Estimates for ideal, clean interfaces

C2/m NbSb2(001) on Pm-3m Cu3Au(100) by surrogate r2SCAN+rVV10 -> work of separation 3 J/m^2
Fm-3m TiN(100) on Pm-3m YPd3(110) by surrogate r2SCAN+rVV10 -> work of separation 2.4 J/m^2
P2/c MgWO4(010) on Cmc21 Al4CO4(110) by surrogate r2SCAN+rVV10 -> work of separation 1.5 J/m^2
HfB$_{2}$(0001)/ScB$_{2}$(0001) by surrogate r2SCAN+rVV10 -> work of separation 9.1 J/m^2
NiAl(110)/Ti$_{2}$AlN(0001) by surrogate r2SCAN+rVV10 -> work of separation 4.4 J/m^2
IrSi(101)/ZrN(100) by surrogate r2SCAN+rVV10 -> work of separation 2.5 J/m^2
Hf$_{3}$AlN(001)/Al(110) by surrogate r2SCAN+rVV10 -> work of separation 2.7 J/m^2
Ta$_{3}$B$_{2}$(111)/LiPd(10$\bar{1}$0) by surrogate r2SCAN+rVV10 -> work of separation 3.6 J/m^2
Im-3m Ta(100) on Pmc21 ScAlN2(010) [wurtzite (10-10)] by surrogate r2SCAN+rVV10 (remark: this method failed a lab check: work of separation) -> work of separation 2.7 J/m^2
AlF$_{3}$(11$\bar{2}$0)/MgAl$_{2}$C$_{2}$(0001) by surrogate r2SCAN+rVV10 -> work of separation 0.5 J/m^2
tetragonal GeO$_{2}$(100)/ThS$_{2}$(100) by surrogate r2SCAN+rVV10 -> work of separation 0.4 J/m^2
P63/mmc Be(0001) on P6/mmm YSi2(11-20) by surrogate r2SCAN+rVV10 -> work of separation 1.9 J/m^2
Al(100)/AgAlTe$_{2}$(110) by surrogate r2SCAN+rVV10 (remark: this method failed a lab check: work of separation) -> work of separation 0.6 J/m^2
InOF(100)/ZnSiAs$_{2}$(110) by surrogate r2SCAN+rVV10 -> work of separation 1.2 J/m^2
Au(001) on top of orthorhombic perovskite-structured CaSnO$_{3}$(001) by surrogate r2SCAN+rVV10 (remark: this method failed a lab check: a work of adhesion's change between two substrates) -> work of separation 1.1 J/m^2
Sr(10$\bar{1}$0)/KInTe$_{2}$(100) by surrogate r2SCAN+rVV10 (remark: this method failed a lab check: work of separation) -> work of separation 1.5 J/m^2
PdCoO$_{2}$(01$\bar{1}$2)/Sr$_{2}$Nb$_{5}$O$_{9}$(001) by surrogate r2SCAN+rVV10 -> work of separation 1.8 J/m^2
Nb$_{2}$Se$_{3}$(10$\bar{1}$)/CoSi(110) by surrogate r2SCAN+rVV10 -> work of separation 0.7 J/m^2
TiN(100)/VFeSb(100) by surrogate r2SCAN+rVV10 (remark: this method failed a lab check: work of separation) -> work of separation 2.3 J/m^2
Pb(001) on top of CuAl2-structured Mo$_{2}$B(101) by surrogate r2SCAN+rVV10 (remark: this method has passed no lab check, and failed one on pairs that react) -> work of separation 2.2 J/m^2
TaRu(110)/ZrRh$_{3}$(110) by surrogate r2SCAN+rVV10 -> work of separation 5.6 J/m^2
Zn(0001)/YGe$_{3}$(010) by surrogate r2SCAN+rVV10 -> work of separation 1.9 J/m^2
hexagonal Co(0001)/YPt$_{2}$(111) by surrogate r2SCAN+rVV10 -> work of separation 3.3 J/m^2
Ba$_{2}$ZrO$_{4}$(110)/InGaO$_{3}$(0001) by surrogate r2SCAN+rVV10 -> work of separation 2.1 J/m^2